Surrogate-model predictions

monoclinic HfO2 (space group P2_1/c), pair made of a Hf-site vacancy and an interstitial Cr atom (V_Hf–Cr_i) | ML-estimated HSE | complex binding energy (isolated defects minus complex) for V_Hf^0 + Cr_i^3+ -> (V_Hf–Cr_i)^3+ 3.09 eV
wurtzite GaN (space group P63mc), C on N's site next to interstitial vanadium (V, which isn't a vacancy) | surrogate HSE (remark: shallow levels aren't counted) | (2+/1+) charge transition level above the VBM 1.97 eV
monoclinic ZrO2, pair made of Ag on the Zr site and Fe on the Zr site (Ag_Zr–Fe_Zr) | ML-estimated HSE (remark: shallow levels aren't counted) | (1−/2−) charge transition level above the VBM 1.43 eV
zinc-blende ZnS (space group F-43m), interstitial Cl next to interstitial Cl | ML-predicted HSE | complex binding energy (isolated defects minus complex) for E_F at the CBM 0.02 eV
Si, pair made of an interstitial Mn atom and an interstitial vanadium atom | ML-predicted HSE | complex binding energy (isolated defects minus complex) for neutral pair from neutral constituents 1.29 eV
Cu2O (space group Pn-3m), Br on O's site next to Mg on Cu's site | ML-estimated HSE (remark: shallow levels aren't counted) | (2+/0) charge transition level above the VBM 0.48 eV
4H-SiC (space group P6_3mc), pair made of B on the C site and Mg on the Si site (B_C–Mg_Si) | ML-HSE | complex binding energy (isolated defects minus complex) for E_F at the VBM 1.53 eV
monoclinic Ga2O3, pair made of Ti on the Ga site and an interstitial H atom (Ti_Ga–H_i) | ML-HSE | complex binding energy (isolated defects minus complex) for neutral pair from neutral constituents 0.02 eV
anatase TiO2, V_O-mediated Cl_O diffusion, 1+ charge state | ML-predicted r²SCAN | migration barrier 2.74 eV
Ge, pair made of P at a substitutional site and an interstitial N atom (P_Ge–N_i) | ML-HSE | complex binding energy (isolated defects minus complex) for neutral pair from neutral constituents 1.12 eV
alpha-Al2O3 (space group R-3c), F on O's site next to Sn on Al's site | ML-estimated HSE (remark: shallow levels aren't counted) | (2−/4−) charge transition level above the VBM 8.02 eV
GaAs (space group F-43m), Re migration by the vacancy mechanism, zinc-blende, on Ga's site, paired with a vacancy of Ga, charge +1 | ML-estimated r²SCAN | migration barrier 2.34 eV
ZnTe (space group F-43m), Ga on Zn's site next to S on Te's site | ML-estimated HSE (remark: shallow levels aren't counted) | (1+/1−) charge transition level above the VBM 1.96 eV
cubic CaF2, pair made of Ge on the Ca site and In on the Ca site (Ge_Ca–In_Ca) | ML-predicted HSE | complex binding energy (isolated defects minus complex) for neutral pair from neutral constituents 0.68 eV
ZrSiO4 (space group I4_1/amd), pair made of Ag on the Si site and Zn on the Si site (Ag_Si–Zn_Si) | ML-predicted HSE (remark: shallow levels aren't counted) | (2+/1+) charge transition level above the VBM 0.08 eV
cubic In2O3, pair made of La on the In site and Si on the In site (La_In–Si_In) | surrogate HSE (remark: shallow levels aren't counted) | (2+/1+) charge transition level above the VBM 0.44 eV
HfZrO4 (space group Pc), Mg on Zr's site next to interstitial Cr, an ordered alloy | ML-HSE | complex binding energy (isolated defects minus complex) for Mg_Zr^2- + Cr_i^2- -> (Mg_Zr–Cr_i)^4- -0.29 eV
hafnon (HfSiO4), pair made of K on the Hf site and Te on the O site (K_Hf–Te_O) | estimated HSE (remark: shallow levels aren't counted) | (1+/1−) charge transition level above the VBM 2.06 eV
antiferrodistortive SrTiO3, pair made of an interstitial Cl atom and interstitial Ti (Cl_i–Ti_i) | surrogate HSE (remark: shallow levels aren't counted) | (4+/3+) charge transition level above the VBM 2.35 eV
beta-Si3N4, pair made of As on the Si site and Te on the N site (As_Si–Te_N) | estimated HSE | complex binding energy (isolated defects minus complex) for As_Si^3- + Te_N^1- -> (As_Si–Te_N)^4- 1.24 eV
rhombohedral LaAlO3, pair made of Sn on the La site and a La-site vacancy (Sn_La–V_La) | ML-predicted HSE (remark: shallow levels aren't counted) | (1+/0) charge transition level above the VBM 0.43 eV
aluminum nitride AlN, pair made of Lu on the Al site and an interstitial C atom (Lu_Al–C_i) | ML-predicted HSE (remark: shallow levels aren't counted) | (4+/2+) charge transition level above the VBM 0.71 eV
α-quartz SiO2 (space group P3221), Cd on Si's site next to P on Si's site | estimated HSE (remark: shallow levels aren't counted) | (0/1−) charge transition level above the VBM 2.04 eV
bixbyite Sc2O3, V_O-mediated Br_O diffusion, 1+ charge state | ML-r²SCAN | migration barrier 3.51 eV
2H-WSe2, pair made of Hf on the W site and P on the Se site (Hf_W–P_Se) | estimated HSE | complex binding energy (isolated defects minus complex) for Hf_W^2- + P_Se^1- -> (Hf_W–P_Se)^3- -1.08 eV
rock salt TaC, V_C-mediated I_C diffusion | ML-predicted r²SCAN | migration barrier 3.89 eV
InGaZnO4 (space group P2/m), Si on Ga's site next to interstitial vanadium (V, which isn't a vacancy), an ordered alloy | estimated HSE | complex binding energy (isolated defects minus complex) for neutral pair from neutral constituents 0.22 eV
SiGe (space group F-43m), Ta migration by the interstitial mechanism, ordered zinc-blende, charge -1 | ML-estimated r²SCAN | migration barrier 2.04 eV
GaP (space group F-43m), Sb migration by the interstitial mechanism, zinc-blende, charge +1 | ML-r²SCAN | migration barrier 0.89 eV
ceria (CeO2) (space group Fm-3m), In on Ce's site next to a vacancy of Ce | ML-predicted HSE | complex binding energy (isolated defects minus complex) for In_Ce^1- + V_Ce^0 -> (In_Ce–V_Ce)^1- 0.61 eV
gallium antimonide GaSb, pair made of K on the Ga site and an interstitial Mn atom (K_Ga–Mn_i) | ML-estimated HSE | complex binding energy (isolated defects minus complex) for K_Ga^0 + Mn_i^1+ -> (K_Ga–Mn_i)^1+ 0.86 eV
hexagonal BN, pair made of F on the N site and a N-site vacancy (F_N–V_N) | surrogate HSE | complex binding energy (isolated defects minus complex) for neutral pair from neutral constituents 1.25 eV